Crystal	Space group	Functional	Phonon contribution to the Helmholtz free energy (T = 600 K) [meV/atom]
Ba2Sr3Al5Si2As3	P-3m1	ML-r2SCAN+rVV10	-158
KGaO2	R3	ML-r2SCAN	-85
tetragonal Bi5Mg2O10	P4/ncc	ML-r2SCAN+U	-91
K2MoO2S2	C2/c	ML-r2SCAN+rVV10	-129
cubic HgLa	Pm-3m	ML-r2SCAN	-307
K2CdV2O6I2	Cm	ML-r2SCAN	-128
orthorhombic Hf2Li2KCsSe3O3	Cmcm	ML-r2SCAN	-131
ZrOF2	C2221	ML-r2SCAN+rVV10	-54
tetragonal Sr2TeF2	I4/mmm	ML-r2SCAN+rVV10	-161
BaGe	Cmcm	ML-r2SCAN	-234
Sc3PdN	Cmcm	ML-r2SCAN	-115
tetragonal WAlSbO6	P42nm	ML-r2SCAN+U	-24
triclinic GaPtF6	P-1	ML-r2SCAN	-80
In5As3Se3	Cm	ML-r2SCAN	-201
cubic Co20Ta3Sc2B7	Fm-3m	ML-r2SCAN	-74
tetragonal BaTe2 (barium ditelluride)	I4/mcm	ML-r2SCAN	-265